Rough figures, taken from calculations and perturbed at random

- monoclinic HfO2 (P21/c), S on O's site next to Ti on Hf's site: approximate HSE06 transition level (+2/+4) above Ev 1.46 eV